crystal & space group & system & theory & remark & result \\
\hline
Cs₂Li₂Zn₁₅ & R3̄m & - & ML-DFT (r2SCAN) & - & electrical resistivity at 300 K 39 micro-ohm cm \\
Hf₇TiNb₄N₁₂ & P2/m & - & ML-DFT (r2SCAN) & - & formation energy from the elements -1.7 eV per atom \\
La₃MnAgAsO₇ & P2₁/c & - & ML-DFT (r2SCAN) & without LO-TO splitting & highest optical phonon frequency at Γ 665 1/cm \\
Zn4NpO5 & I4/m & - & ML-r²SCAN and HSE06 & - & high-frequency dielectric constant 5.2 \\
BaCaLa₂O₂F₆ & R3m & calcium–barium anti-site defect pair, charge: 0 & ML-DFT (r2SCAN) & - & E_f (close antisite pair) -0.2 eV \\
MgZr₃O₄N₂ & P1 & - & ML-DFT (r2SCAN) & - & compression modulus 182 GPa \\
MgV₂O₆(001) (C2/m)/Xe(100) (Fm3̄m) heterostructure, lattice match 4 & - & - & ML-r²SCAN+rVV10 with HSE06 band edges & - & valence band offset Ev(MgV₂O₆) − Ev(Xe) -0.1 eV \\
B2HfRuO6 & P21/c & - & ML-DFT (r2SCAN) & - & compression modulus 205 GPa \\
Cd(0001) on V-ended SrVO3(001) (cubic perovskite structure) & - & - & ML-r²SCAN+rVV10 & this method failed a lab check & work of separation W_sep 0.7 J/m^2 \\
Ag₂ZnSnSeTe₃ & Cm & - & ML-hybrid DFT (HSE06) & - & estimated band-gap energy 0.4 eV \\
BeRhVS₄ & Imma & - & ML-hybrid DFT (HSE06) & - & estimated band-gap energy 1.1 eV \\
ZrUCo₄Ag₂As₂(101̄1) surface & P3̄m1 & - & ML-RPBE & - & RPBE-calculated carbon adsorption energy ΔE_C* 2.2 eV \\
I-42d AgAlS2(101) on I-42d MgGeP2(001) & - & - & ML-r²SCAN+rVV10 with HSE06 band edges & - & valence band offset Ev(AgAlS₂) − Ev(MgGeP₂) -0.8 eV \\
ZnZr(BO₃)₂ & R3̄ & - & ML-r²SCAN+U and HSE06 & - & low-frequency dielectric constant 15 \\
Sr4N2HBr & R-3m & (01-12) surface & an ML model of the study of adsorption in HSE06+D4 (starting from r²SCAN's structures) & - & energy of adsorption of oxygen from D4-corrected HSE06 -0.1 eV \\
a-In₀.₅₆Ga₀.₃₈Zn₀.₀₆Ox & - & - & ML-r²SCAN+rVV10 & a learned potential made the glass & Young's modulus of elasticity 110 GPa \\
ThCu₂SiSeS & I4/mmm & - & ML-PBEsol + SOC & - & electrical resistivity at 300 K 37 micro-ohm cm \\
NaReH₂Cl₈ & P1̄ & - & ML-r²SCAN+rVV10 & - & effective mass (holes) 6 m_e \\
junction between β-AlₓSc₁₋ₓLuO₃ (x = 0.75) and β-(AlₓGa₁₋ₓ)₂O₃ (x = 0.625), pseudomorphic on β-Al₀.₅Ga₁.₅O₃(001) & - & - & an ML model of a dielectric-dependent hybrid + SOC & this method failed a lab check & conduction band offset Ec(β-Al₁.₂₅Ga₀.₇₅O₃) − Ec(β-Al₀.₇₅Sc₀.₂₅LuO₃) -0.7 eV \\
Rb₄Cd₃Te₁₂Rh₂Cl₁₆ & I4/mmm & - & ML-r²SCAN+rVV10 & - & electron effective mass m* 1.1 m_e \\
ordered Ga₀.₁₂₅Al₀.₈₇₅N & Cm & Mg_Ga center & an ML model of the study of a defect (r²SCAN, against HSE06's band edges, with one trapped carrier's self-interaction removed) & further charges may be stable & E_form (mid-gap Fermi level, growth conditions favoring the defect) 0.4 eV \\
Zr₃WN₆(110) surface & I2₁3 & - & ML-DFT (r2SCAN) & - & ionisation energy 5.6 eV \\
amorphous Si64C26N10 at 2.686 g/cm³ & - & - & ML-r²SCAN+rVV10 & a learned potential made the glass & Young's modulus of elasticity 199 GPa \\
K6SrCaNp4O16 & P1 & - & ML-hybrid DFT (HSE06) & - & estimated band-gap energy 2.9 eV \\